Machine-learning estimates, not calculations

Calculations on the Si_O–Cu_i pair in m-hafnium(IV) oxide with estimated HSE06 (remark: shallow levels aren't counted) yield a transition level below conduction band (0/-1) of 2.56 eV.

With ML-HSE06, we obtain for the In_Zn–Ni_i pair in wurtzite zinc monoxide (P63mc, #186) (remark: shallow levels aren't counted) a transition level below conduction band (+2/+1) of 0.88 eV.

Calculations on the Lu_B–Se_N pair in h-boron nitride with surrogate HSE06 (remark: shallow levels aren't counted) yield a transition level below conduction band (0/-1) of 0.57 eV.

Calculations on a defect pair of an yttrium-on-beryllium substitution and a silver-on-beryllium substitution in wurtzite BeO (No. 186) with ML-predicted HSE06 (remark: shallow levels aren't counted) yield a transition level below conduction band (-2/-4) of 0.11 eV.

With estimated HSE06, we obtain for the C_O–Sn_Si pair in zircon-type hafnium(IV) silicate (remark: shallow levels aren't counted) a transition level below conduction band (+2/0) of 4.06 eV.

Calculations on the Se_O–Si_Zr pair in monoclinic zirconium(IV) oxide with estimated HSE06 (remark: shallow levels aren't counted) yield a transition level below conduction band (+6/+4) of 4.93 eV.

With ML-predicted HSE06, we obtain for the Al_Zn–Be_Ga pair in indium gallium zinc oxide (P2/m, #10) (ordered arrangement of the alloy atoms) (remark: shallow levels aren't counted) a transition level below conduction band (+1/0) of 2.57 eV.

With surrogate HSE06, we obtain for N on O's site next to Zn on Ge's site in alpha-quartz GeO2 (P3121) (remark: shallow levels aren't counted) a transition level below conduction band (0/-1) of 2.53 eV.

Calculations on F on O's site next to Li on Al's site in alpha-Al2O3 (R-3c) with ML-estimated HSE06 (remark: shallow levels aren't counted) yield a transition level below conduction band (0/-1) of 6.97 eV.

Calculations on Cu on C's site next to P on C's site in C (Fd-3m) with estimated HSE06 (remark: shallow levels aren't counted) yield a transition level below conduction band (-1/-2) of 1.12 eV.

With ML-predicted HSE06, we obtain for the Be_In–Mn_i pair in zinc-blende indium monophosphide (F-43m, #216) (remark: shallow levels aren't counted) a transition level below conduction band (+1/0) of 0.5 eV.

Calculations on the Se_N–Fe_i pair in beta-trisilicon tetranitride (P63/m, #176) with surrogate HSE06 (remark: shallow levels aren't counted) yield a transition level below conduction band (-1/-3) of 0.03 eV.

With ML-HSE06, we obtain for the In_Mo–Zr_Mo pair in 2H-moly disulfide (remark: shallow levels aren't counted) a transition level below conduction band (-2/-3) of 0.87 eV.

With ML-HSE06, we obtain for the C_In–Si_In pair in cubic diindium trioxide (remark: shallow levels aren't counted) a transition level below conduction band (+3/+2) of 2.17 eV.

With ML-predicted HSE06, we obtain for the Mo_Ga–Ni_i pair in ZB gallium monoarsenide (remark: shallow levels aren't counted) a transition level below conduction band (0/-1) of 0.24 eV.

Calculations on the Be_Si–V_Si pair in diamond cubic elemental silicon (Fd-3m, #227) with surrogate HSE06 (remark: shallow levels aren't counted) yield a transition level below conduction band (0/-1) of 0.52 eV.

Calculations on the F_O–Be_i pair in sinoite (disilicon dinitride oxide) with estimated HSE06 (remark: shallow levels aren't counted) yield a transition level below conduction band (+3/+1) of 4.93 eV.